Machine-learning estimates for possibly hypothetical materials

ML-DFT-r2SCAN gives AgBiP2O7 (P21/c) an electron effective mass of 1.28 m_e. ML-HSE06 with spin-orbit coupling where it matters, over all directions predicts that Rb2Li2CeTi4Bi2O15 (C2/c, monoclinic) has an electron effective mass of 26.2 m_e.